A fitted model's guesses for real and hypothetical materials (not simulated directly).

Within ML-DFT (r2SCAN), Sr4Ni3Pt (space group Pmm2) is found to have a localized surface plasmon resonance quality factor −ε_1/ε_2 at 633 nm of 0.0. La₂Pr₃Cu₃Ag₃Pd₁₄ (space group P6/mmm, #191) was studied in ML-DFT (r2SCAN), where its localized surface plasmon resonance quality factor −ε_1/ε_2 at 633 nm equals 0.1. Mg12Pa12Mo3WS4 (space group P222) was studied in ML-DFT (r2SCAN), where its localized surface plasmon resonance quality factor −ε_1/ε_2 at 633 nm equals 0.3. Ca₁₂Sc₂Ni₂₄Au₉ (space group P4̄3m, #215) was studied in ML-DFT (r2SCAN), where its localized surface plasmon resonance quality factor −ε_1/ε_2 at 633 nm equals 0.4.